Crystal & Symmetry & Functional & r2SCAN-calculated average linear thermal expansivity at T = 300 K [10⁻⁶/K] \\
\hline
Ac₆As₄Co₃H₁₈Rh₃ & I4̄3d, #220 & ML-r2SCAN, quasi-harmonic to first order & 15 \\